crystal  space group  theory  remark  estimated band gap [eV]
KAg2(SO4)2(OH)2  C2/m  ML-HSE  -  0.96
Ti5S8  Pm  ML-HSE  -  0.00
Ba2SnS4  Pbam  ML-HSE  -  1.46
Mg16NiTi15O48  R3  ML-HSE  -  3.44
Na5NpIn5Te8S5  P-1  an ML model of an optimally tuned hybrid with spin-orbit coupling  -  1.67
Rb2KHoF6  Fm-3m  ML-HSE  4f levels left out  8.19
Ca2Ti7O16  R-3  ML-HSE  -  4.15
Nb2O5  P2_12_12_1  ML-HSE  -  4.19
KGdSeTe  R3m  ML-HSE  -  2.20
RbY2AgS4  Cmcm  ML-DD-RSH-CAM with spin-orbit coupling  -  2.91
Ag2HgSiTe2Se2  P1  ML-HSE  -  1.19
Sn3Po2Te10  Fmm2  ML-HSE  -  0.35
GeZr2O6  P212121  ML-G0W0 with spin-orbit coupling  -  6.19
NaPtRhO4  Imma  ML-DD-RSH-CAM with spin-orbit coupling  -  3.79
FrCuRhBr6  C2  ML-HSE  -  1.80
BSbO3  R3m  ML-HSE  -  4.96
C13H11N3O2  P-1  ML-HSE  -  3.14
Ag2V3PbS6  Amm2  ML-HSE  -  0.21
La3AsSe6  Cmc2_1  ML-HSE  -  2.01
C14H8Sb2O6U  P-1  ML-HSE  -  3.06
SrAg2P2  I4/mmm  ML-HSE  -  0.00
Y6GaTe5  P4_2/mnm  ML-HSE  -  0.00
Ba2NbSbO6  R3  ML-HSE  -  3.11
MgWO4  I41/a  ML-HSE06+D3  -  5.24
BiIn3Se6  Pm  ML-HSE  -  1.53
SrBeZr2N4  Cmcm  ML-HSE  -  1.54
Na3CaHP2O8  C2/m  ML-GW (G0W0 from r2SCAN)  -  8.68
TiPdS3  R3m  ML-HSE  -  0.04
GaNbO3  R-3  ML-GW (G0W0 from r2SCAN)  -  1.84
Li2BiO3  P-1  ML-HSE  -  2.12
SrYGe4N7  P6_3mc  ML-GW (G0W0 from r2SCAN)  -  3.46
Cs2UCl4F2  C2/m  ML-HSE  -  3.60